Estimates from a network trained on simulations for known or invented materials (not first-principles results).

F-43m ZnTe(110) on R-3c LaAlO3(10-14) was studied in ML-r²SCAN+rVV10 with HSE06 band edges, where its band offset VBM(ZnTe) − VBM(LaAlO<sub>3</sub>) equals 3.0 eV.

Within ML-r²SCAN+rVV10 with HSE06 band edges, Fm-3m SrO(100) on C2/m MnPS3(001) is found to have a band offset VBM(SrO) − VBM(MnPS<sub>3</sub>) of 1.4 eV.

Within ML-r²SCAN+rVV10 with HSE06 band edges, the cubic BaS(100)/tetragonal AgAlSe<sub>2</sub>(101) interface is found to have a band offset VBM(BaS) − VBM(AgAlSe<sub>2</sub>) of -0.3 eV.

the rock-salt MgO(100)/monoclinic ZnAs<sub>2</sub>(100) interface was studied in ML-r²SCAN+rVV10 with HSE06 band edges, where its band offset VBM(MgO) − VBM(ZnAs<sub>2</sub>) equals -2.6 eV.

the tetragonal PrOCl(001)/tetragonal HgCdTe<sub>2</sub>(100) [zincblende (110)] interface was studied in ML-r²SCAN+rVV10 with HSE06 band edges (remark: 4f levels left out), where its band offset VBM(PrOCl) − VBM(HgCdTe<sub>2</sub>) equals -2.7 eV.

the rhombohedral TlErS<sub>2</sub>(0001)/stannite Ag<sub>2</sub>ZnSnS<sub>4</sub>(103) interface was studied in ML-r²SCAN+rVV10 with HSE06 band edges (remark: 4f levels left out), where its band offset VBM(TlErS<sub>2</sub>) − VBM(Ag<sub>2</sub>ZnSnS<sub>4</sub>) equals 1.0 eV.

Within ML-r²SCAN+rVV10 with HSE06 band edges, the orthorhombic ThSe<sub>2</sub>(001)/δ-ZnCl<sub>2</sub>(010) interface is found to have a band offset VBM(ThSe<sub>2</sub>) − VBM(ZnCl<sub>2</sub>) of 3.0 eV.

the rock-salt KF(100)/tetragonal CuAlS<sub>2</sub>(110) interface was studied in ML-r²SCAN+rVV10 with HSE06 band edges, where its band offset VBM(KF) − VBM(CuAlS<sub>2</sub>) equals -3.4 eV.

Within ML-r²SCAN+rVV10 with HSE06 band edges, the cubic SrSe(100)/rhombohedral LiRhO<sub>2</sub>(10-14) interface is found to have a band offset VBM(SrSe) − VBM(LiRhO<sub>2</sub>) of 0.1 eV.

Within ML-r²SCAN+rVV10 with HSE06 band edges, the orthorhombic ScAlN<sub>2</sub>(110) [wurtzite (10-10)]/tetragonal CdZnTe<sub>2</sub>(112) [zincblende (110)] interface is found to have a band offset VBM(ScAlN<sub>2</sub>) − VBM(CdZnTe<sub>2</sub>) of -1.3 eV.

Within ML-r²SCAN+rVV10 with HSE06 band edges, I4/m XeIF7(110) on P42/mnm TiO2(101) is found to have a band offset VBM(XeIF<sub>7</sub>) − VBM(TiO<sub>2</sub>) of -1.7 eV.

Within ML-r²SCAN+rVV10 with HSE06 band edges, the hexagonal MoTe<sub>2</sub>(0001)/orthorhombic CaNb<sub>2</sub>O<sub>4</sub>(010) interface is found to have a band offset VBM(MoTe<sub>2</sub>) − VBM(CaNb<sub>2</sub>O<sub>4</sub>) of -0.9 eV.

Within ML-r²SCAN+rVV10 with HSE06 band edges, Fd-3m ZnGa2O4(100) on R-3m Sr2NI(0001) is found to have a band offset VBM(ZnGa<sub>2</sub>O<sub>4</sub>) − VBM(Sr<sub>2</sub>NI) of -2.9 eV.

the cubic BaS(100)/trigonal AgScSe<sub>2</sub>(10-14) interface was studied in ML-r²SCAN+rVV10 with HSE06 band edges, where its band offset VBM(BaS) − VBM(AgScSe<sub>2</sub>) equals -1.4 eV.

F-43m GaP(100) on Pna21 CdP2(110), fit 3 was studied in ML-r²SCAN+rVV10 with HSE06 band edges, where its band offset VBM(GaP) − VBM(CdP<sub>2</sub>) equals 0.2 eV.

Pna21 BiInO3(110) on Cmcm BaPdS2(110) was studied in ML-r²SCAN+rVV10 with HSE06 band edges, where its band offset VBM(BiInO<sub>3</sub>) − VBM(BaPdS<sub>2</sub>) equals -1.3 eV.

Fm-3m Mg2Si(110) on Pa-3 MgSe2(100) was studied in ML-r²SCAN+rVV10 with HSE06 band edges, where its band offset VBM(Mg<sub>2</sub>Si) − VBM(MgSe<sub>2</sub>) equals 1.2 eV.

Within ML-r²SCAN+rVV10 with HSE06 band edges, the trigonal Si<sub>3</sub>N<sub>4</sub>(10-10)/orthorhombic CaBr<sub>2</sub>(010) interface is found to have a band offset VBM(Si<sub>3</sub>N<sub>4</sub>) − VBM(CaBr<sub>2</sub>) of 0.3 eV.

the cubic NaCl(100)/tetragonal Sr<sub>4</sub>As<sub>2</sub>O(001) interface was studied in ML-r²SCAN+rVV10 with HSE06 band edges, where its band offset VBM(NaCl) − VBM(Sr<sub>4</sub>As<sub>2</sub>O) equals -4.0 eV.

I4/m Ga2Te5(121) on Fm-3m KBr(110) was studied in ML-r²SCAN+rVV10 with HSE06 band edges, where its band offset VBM(Ga<sub>2</sub>Te<sub>5</sub>) − VBM(KBr) equals 1.9 eV.

the orthorhombic BaAu<sub>2</sub>P<sub>4</sub>(111)/cubic Gd<sub>3</sub>Ga<sub>5</sub>O<sub>12</sub>(110) interface was studied in ML-r²SCAN+rVV10 with HSE06 band edges (remark: 4f levels left out), where its band offset VBM(BaAu<sub>2</sub>P<sub>4</sub>) − VBM(Gd<sub>3</sub>Ga<sub>5</sub>O<sub>12</sub>) equals 3.3 eV.

Within ML-r²SCAN+rVV10 with HSE06 band edges, the tetragonal CsAgO(110)/cubic BaZrO<sub>3</sub>(100) interface, lattice match 2 is found to have a band offset VBM(CsAgO) − VBM(BaZrO<sub>3</sub>) of 0.2 eV.

Within ML-r²SCAN+rVV10 with HSE06 band edges, the orthorhombic Ca<sub>3</sub>SiO(001)/α-Ge<sub>3</sub>N<sub>4</sub>(10-10) interface is found to have a band offset VBM(Ca<sub>3</sub>SiO) − VBM(Ge<sub>3</sub>N<sub>4</sub>) of 2.6 eV.

Within ML-r²SCAN+rVV10 with HSE06 band edges, the rhombohedral ZnGeO<sub>3</sub>(0001)/orthorhombic Li<sub>2</sub>PdO<sub>2</sub>(001) interface is found to have a band offset VBM(ZnGeO<sub>3</sub>) − VBM(Li<sub>2</sub>PdO<sub>2</sub>) of -2.0 eV.

the triclinic HfZrO<sub>4</sub>(001) [baddeleyite (001)]/cubic GeTe(100) interface was studied in ML-r²SCAN+rVV10 with HSE06 band edges, where its band offset VBM(HfZrO<sub>4</sub>) − VBM(GeTe) equals -4.1 eV.

the InSe(0001) [P-6m2]/orthorhombic ZnSb(001) interface was studied in ML-r²SCAN+rVV10 with HSE06 band edges, where its band offset VBM(InSe) − VBM(ZnSb) equals -1.0 eV.

Within ML-r²SCAN+rVV10 with HSE06 band edges, the cubic K<sub>2</sub>SiF<sub>6</sub>(110)/cubic InP(110) interface is found to have a band offset VBM(K<sub>2</sub>SiF<sub>6</sub>) − VBM(InP) of -5.6 eV.

the rhombohedral LaCuO<sub>2</sub>(01-12)/rock-salt HoN(100) interface was studied in ML-r²SCAN+rVV10 with HSE06 band edges (remark: 4f levels left out), where its band offset VBM(LaCuO<sub>2</sub>) − VBM(HoN) equals -1.7 eV.

Within ML-r²SCAN+rVV10 with HSE06 band edges, Pm-3m KMgF3(100) on Fm-3m SrO(100) is found to have a band offset VBM(KMgF<sub>3</sub>) − VBM(SrO) of -3.7 eV.

Within ML-r²SCAN+rVV10 with HSE06 band edges, the rhombohedral B<sub>6</sub>P(0001)/SiC(111)B [F-43m] interface, lattice match 2 is found to have a band offset VBM(B<sub>6</sub>P) − VBM(SiC) of 0.2 eV.

the spinel Co<sub>3</sub>O<sub>4</sub>(100)/tetragonal CuBSe<sub>2</sub>(101) interface was studied in ML-r²SCAN+rVV10 with HSE06 band edges, where its band offset VBM(Co<sub>3</sub>O<sub>4</sub>) − VBM(CuBSe<sub>2</sub>) equals -1.4 eV.

Within ML-r²SCAN+rVV10 with HSE06 band edges, the cubic BaF<sub>2</sub>(110)/cubic Ca<sub>3</sub>BiN(110) interface is found to have a band offset VBM(BaF<sub>2</sub>) − VBM(Ca<sub>3</sub>BiN) of -7.1 eV.